R-3 chromium germanium telluride (0001) grown on Pnnm ruthenium diphosphide (010) was studied in ML-r2SCAN+rVV10 with HSE06 band edges, where its valence-band offset (CrGeTe3 minus RuP2) equals 0.65 eV.

Within ML-r2SCAN+rVV10 with HSE06 band edges, P-4m2 AlGaAs2(001) [zincblende (100)] grown on I-42d CuPN2(100) is found to have a valence-band offset (AlGaAs2 minus CuPN2) of 0.59 eV.

Within ML-r2SCAN+rVV10 with HSE06 band edges, I-4 ZnAl2Te4(100) on I4/mmm Ca4As2O(001) is found to have a valence-band offset (ZnAl2Te4 minus Ca4As2O) of -1.41 eV.

Within ML-r2SCAN+rVV10 with HSE06 band edges, Fm-3m lithium fluoride (100) grown on I4mm BST50(100) [perovskite (110)] is found to have a valence-band offset (LiF minus BaSrTi2O6) of -2.86 eV.

P42/mnm tin dioxide (101) grown on Pnma molybdenum trioxide (100) was studied in ML-r2SCAN+rVV10 with HSE06 band edges, where its valence-band offset (SnO2 minus MoO3) equals 1.36 eV.

Within ML-r2SCAN+rVV10 with HSE06 band edges, Fm-3m magnesium oxide (100) grown on Pm-3m calcium titanate (110), lattice match 3 is found to have a valence-band offset (MgO minus CaTiO3) of 0.76 eV.

R-3c aluminum fluoride (0001) grown on Pca21 Bi2MoO6(100) was studied in ML-r2SCAN+rVV10 with HSE06 band edges, where its valence-band offset (AlF3 minus Bi2MoO6) equals -3.30 eV.

I-42d AgGaS2(101) on Fm-3m CaF2(110), fit 2 was studied in ML-r2SCAN+rVV10 with HSE06 band edges, where its valence-band offset (AgGaS2 minus CaF2) equals 4.17 eV.